Properties predicted by machine learning for known or invented materials (not calculations):

ML-r2SCAN+rVV10 run on tin(IV) selenide [P-3m1], Se and Sn on each other's sites, charge: 0 finished: antisite pair formation energy (nearby sites) = 2.9 eV
ML-r2SCAN+rVV10 run on Li2LaLu6S9 [R-3m] finished: shear modulus = 51 GPa
ML-r2SCAN meta-GGA run on Zr2ZnAl3 [Cmmm] finished: ΔEf = -0.5 eV per atom
ML-r2SCAN meta-GGA run on ZrTiCr2Mo2W2 [F-43m] finished: shear modulus = 82 GPa
ML-r2SCAN+rVV10 run on YSi(111)/Pt(111) interface (remark: this method failed a lab check) finished: work of separation = 4.2 J m-2
ML-r2SCAN meta-GGA run on MgCu4Sb2(001) surface [P4_2/mnm] finished: work function = 4.4 eV
ML-r2SCAN+rVV10 run on a-Ba42Sb21Te27Se10 (remark: a learned potential made the glass) finished: modulus of elasticity = 29 GPa
ML-r2SCAN+rVV10 run on Sr2TiO4(001) deposited on CaO(100) (remark: this method failed a lab check) finished: work of separation = 0.6 J m-2
ML-r2SCAN meta-GGA run on Mg2Se3O8 [C2/c], neutral Se vacancy, Se-rich finished: defect formation enthalpy ΔHf = 4.6 eV
ML-r2SCAN meta-GGA run on Mg2Co2NiGe2Rh [F-43m] finished: unscreened plasma frequency = 4.5 eV
ML-r2SCAN meta-GGA run on SrScRh2 [P4/mmm] finished: estimated band gap = 0.0 eV
ML-r2SCAN+U run on CuAl5O8 [F-43m], temperature: 300 K finished: kL (no isotope scattering) = 6 W/m-K
ML-r2SCAN with HSE06's shift run on a-Ga15Sb7Te52Ge26 (remark: a learned potential made the glass; this method failed a lab check) finished: estimated optical gap E_opt from Tauc extrapolation = 0.6 eV
ML-r2SCAN meta-GGA run on amorphous 46La2O3–40.9SiO2–13.1TiO2 (mol%) (remark: a learned potential made the glass) finished: energy of formation (E_form) = -3.5 eV per atom
ML-r2SCAN+rVV10 run on Si-terminated RuSi(111)/Ir(001) interface (remark: this method failed a lab check) finished: work of separation = 4.5 J m-2
ML-r2SCAN with HSE06 band edges run on film of YPt3 on β-Ga2O3(001) (remark: this method failed a lab check) finished: Schottky barrier to the conduction band = 0.3 eV